ML-DFT (r2SCAN) gives CsLaMnS₃ in Cmcm a r2SCAN gap without the coupling of 2.27 eV.

ML-DFT (r2SCAN) gives AgY₃O₆ in P2₁/c a r2SCAN gap without the coupling of 1.48 eV.

ML-DFT (r2SCAN) gives BaLaSmCuO₅ in Cmmm (remark: 4f levels left out) a r2SCAN gap without the coupling of 1.15 eV.

ML-DFT (r2SCAN) predicts that Si₃H₁₂N₃O₂ in P-1 has a r2SCAN gap without the coupling of 5.29 eV.

ML-DFT (r2SCAN) gives KAgThSe₃ in Cmcm a r2SCAN gap without the coupling of 2.31 eV.

ML-DFT (r2SCAN) gives K₃Ru₂Cl₉ in P6₃/mmc a r2SCAN gap without the coupling of 0.59 eV.

ML-DFT (r2SCAN) gives ordered K₁.₅Rb₁.₅LaSb₂O₆ in P2₁/c a r2SCAN gap without the coupling of 3.10 eV.

ML-DFT (r2SCAN) predicts that AgBiIn₄O₈ in R3m has a r2SCAN gap without the coupling of 0.74 eV.

ML-DFT (r2SCAN) gives Rb4CdSb2Cl12 in R-3m a r2SCAN gap without the coupling of 2.78 eV.

ML-DFT (r2SCAN) gives K₂SrCdBr₆ in P2₁/c a r2SCAN gap without the coupling of 4.05 eV.

ML-DFT (r2SCAN) gives WH14C10O4 in P-1 a r2SCAN gap without the coupling of 1.94 eV.

ML-DFT (r2SCAN) gives C₁₆H₁₈ in C2/c a r2SCAN gap without the coupling of 4.14 eV.

ML-DFT (r2SCAN) predicts that C₁₂H₁₀Cl₂N₂ in P2₁/c has a r2SCAN gap without the coupling of 3.07 eV.

ML-DFT (r2SCAN) gives NaBiHgBr₆ in P312 a r2SCAN gap without the coupling of 2.73 eV.

ML-DFT (r2SCAN) gives TaTl₂₀AgH₁₆N₆O₄ in P2/c a r2SCAN gap without the coupling of 0.66 eV.

ML-DFT (r2SCAN) predicts that Al2F3 in C2/m has a r2SCAN gap without the coupling of 1.35 eV.

ML-DFT (r2SCAN) predicts that Cs₃Ca₂F₇ in P-1 has a r2SCAN gap without the coupling of 7.13 eV.

ML-DFT (r2SCAN) predicts that Ga₂SbTe₄ in Pmm2 has a r2SCAN gap without the coupling of 0.79 eV.

ML-DFT (r2SCAN) predicts that RbNa2SbBr6 in P21 has a r2SCAN gap without the coupling of 3.28 eV.

ML-DFT (r2SCAN) gives AcSbO₃ in P2₁/m a r2SCAN gap without the coupling of 2.19 eV.

ML-DFT (r2SCAN) predicts that CsRbAl₉SnSe₉ in C2/m has a r2SCAN gap without the coupling of 0.92 eV.

ML-DFT (r2SCAN) gives Hf4H6O2P4 in P-1 a r2SCAN gap without the coupling of 0.72 eV.

ML-DFT (r2SCAN) gives TlNiO₃Cl in P2₁/m a r2SCAN gap without the coupling of 0.51 eV.

ML-DFT (r2SCAN) predicts that Li₁₂Ga₃RhF₂₄ in P2₁/c has a r2SCAN gap without the coupling of 2.93 eV.

ML-DFT (r2SCAN) gives CsCoW2O8 in P-3m1 a r2SCAN gap without the coupling of 2.34 eV.

ML-DFT (r2SCAN) gives Na₂Cr₂SnF₁₂ in P-3m1 a r2SCAN gap without the coupling of 3.59 eV.

ML-DFT (r2SCAN) predicts that Cs₆Ba₃SnF₁₄ in P2₁ has a r2SCAN gap without the coupling of 4.48 eV.

ML-DFT (r2SCAN) gives CaLu₂Se₄ in I4₁/a a r2SCAN gap without the coupling of 2.00 eV.

ML-DFT (r2SCAN) gives Ta₂Rh₂CoSb in I-42d a r2SCAN gap without the coupling of 0.78 eV.

ML-DFT (r2SCAN) gives ordered Rb₀.₅K₀.₅ClF in I4mm a r2SCAN gap without the coupling of 3.25 eV.

ML-DFT (r2SCAN) gives ordered Cs₀.₂₅Rb₀.₂₅Na₀.₅BeCl₃ in P2₁/m a r2SCAN gap without the coupling of 6.43 eV.

ML-DFT (r2SCAN) gives Ga₂Ir₃Se₄ in P2₁/c a r2SCAN gap without the coupling of 0.31 eV.